# Output of a DFT surrogate (not simulated directly)

compound	method	d_min (film–substrate) [angstrom]
P4_2/mnm RuO2(110)/R-3c CaCO3(0001) stack	ML-r2SCAN+rVV10	2.1